Values estimated by a neural network for possibly hypothetical materials:

At the ML-r2SCAN+rVV10 level, a-(Si0.59Hf0.41)O2 (remark: a learned potential made the glass) shows an E of 81 GPa.

According to ML-r2SCAN, Sc-Mo-Zr-Ti metallic glass (30 at.% Mo, 23 at.% Zr and 11 at.% Ti, balance Sc) (remark: a learned potential made the glass; the modulus is about 15% above a fully relaxed glass's) has an E of 69 GPa.

According to ML-r2SCAN+rVV10, amorphous As43Sb4Te23Se30 (remark: a learned potential made the glass) has an E of 17.8 GPa.

According to ML-r2SCAN+rVV10, amorphous zirconium yttrium hafnium aluminum oxide (Zr0.39Y0.25Hf0.23Al0.13O1.81) (remark: a learned potential made the glass) has an E of 136 GPa.

At the ML-r2SCAN+rVV10 level, amorphous Si53Ni39Sr8 oxide (remark: a learned potential made the glass) shows an E of 71 GPa.

According to ML-r2SCAN+rVV10, amorphous silicon boron aluminum oxide (Si0.71B0.25Al0.04O1.855) (remark: a learned potential made the glass) has an E of 53 GPa.

At the ML-r2SCAN+rVV10 level, a-Al27.6W7B2.2O58.1N5.1 (remark: a learned potential made the glass) shows an E of 121 GPa.

At the ML-r2SCAN+rVV10 level, a-(Hf0.71Sn0.29)O2 (remark: a learned potential made the glass) shows an E of 142 GPa.

According to ML-r2SCAN+rVV10, a-Sn-Si-W-O (cation ratio Sn:Si:W = 83:10:7) (remark: a learned potential made the glass) has an E of 111 GPa.

According to ML-r2SCAN+rVV10, a-Si18.1Zr11.5Sr8.8O48.6N12.9 (remark: a learned potential made the glass) has an E of 92 GPa.

According to ML-r2SCAN+rVV10, amorphous silicon yttrium aluminum oxide (Si0.49Y0.36Al0.15O1.745) (remark: a learned potential made the glass) has an E of 93 GPa.

At the ML-r2SCAN+rVV10 level, amorphous hafnium zirconium yttrium oxide (Hf0.36Zr0.35Y0.29O1.855) (remark: a learned potential made the glass) shows an E of 135 GPa.

At the ML-r2SCAN+rVV10 level, amorphous Zr50Ta33Hf17 oxide (remark: a learned potential made the glass) shows an E of 125 GPa.

At the ML-r2SCAN+rVV10 level, a-Si-Y-Ge-O (cation ratio Si:Y:Ge = 86:8:6) (remark: a learned potential made the glass) shows an E of 66 GPa.

At the ML-r2SCAN+rVV10 level, a-As-Si-Sb (36 at.% Si and 24 at.% Sb, balance As) (remark: a learned potential made the glass) shows an E of 47.1 GPa.

According to ML-r2SCAN+rVV10, amorphous La29Te49S22 (remark: a learned potential made the glass) has an E of 35.2 GPa.

At the ML-r2SCAN+rVV10 level, amorphous tantalum hafnium oxide (Ta0.53Hf0.47O2.265) (remark: a learned potential made the glass) shows an E of 115 GPa.

At the ML-r2SCAN+rVV10 level, amorphous Zn37Ga34Zr23In6 oxide (remark: a learned potential made the glass) shows an E of 107 GPa.

At the ML-r2SCAN+rVV10 level, amorphous Ta63H24Sn9O4 at 1.690 g/cm³ (remark: a learned potential made the glass) shows an E of 123 GPa.

According to ML-r2SCAN+rVV10, amorphous barium tantalum germanium oxide (Ba0.48Ta0.39Ge0.13O1.715) (remark: a learned potential made the glass) has an E of 54 GPa.

According to ML-r2SCAN+rVV10, amorphous Zr63Hf27Nb10 oxide (remark: a learned potential made the glass) has an E of 137 GPa.

At the ML-r2SCAN level, Ni-Zr-Mg-P metallic glass (22 at.% Zr, 15 at.% Mg and 15 at.% P, balance Ni) (remark: a learned potential made the glass; the modulus is about 15% above a fully relaxed glass's) shows an E of 109 GPa.

At the ML-r2SCAN+rVV10 level, amorphous Si17Ge19Te54Se10 (remark: a learned potential made the glass) shows an E of 19.0 GPa.

According to ML-r2SCAN+rVV10, a-Se-Si-Al-S (23 at.% Si, 18 at.% Al and 14 at.% S, balance Se) (remark: a learned potential made the glass) has an E of 28.3 GPa.

At the ML-r2SCAN+rVV10 level, a-Si35.6Hf6.3O7N51.2 (remark: a learned potential made the glass) shows an E of 216 GPa.

At the ML-r2SCAN+rVV10 level, a-Si32.7B6.3Ba2.9O18.6N39.5 (remark: a learned potential made the glass) shows an E of 150 GPa.

At the ML-r2SCAN+rVV10 level, a-Ge-S-Te-Se (39 at.% S, 16 at.% Te and 6 at.% Se, balance Ge) (remark: a learned potential made the glass) shows an E of 23.1 GPa.

At the ML-r2SCAN+rVV10 level, a-P-C (47 at.% C, balance P, ρ = 2.356 g/cm³) (remark: a learned potential made the glass) shows an E of 172 GPa.

According to ML-r2SCAN+rVV10, amorphous silicon indium zinc oxide (Si0.66In0.19Zn0.15O1.755) (remark: a learned potential made the glass) has an E of 70 GPa.

At the ML-r2SCAN+rVV10 level, amorphous Ga31S69 (remark: a learned potential made the glass) shows an E of 27.3 GPa.

According to ML-r2SCAN+rVV10, non-crystalline Ta2O5-HfO2-Al2O3 (molar ratio 34.7:61.1:4.2) (remark: a learned potential made the glass) has an E of 115 GPa.

At the ML-r2SCAN+rVV10 level, a-SiC3.4N2.267 (ρ = 2.755 g/cm³) (remark: a learned potential made the glass) shows an E of 273 GPa.